Neural-network predictions (not first-principles results):

With ML-r2SCAN, we obtain for AgAu18In3Zn2 (P-3m1) a permittivity at 633 nm (ε2) of 8.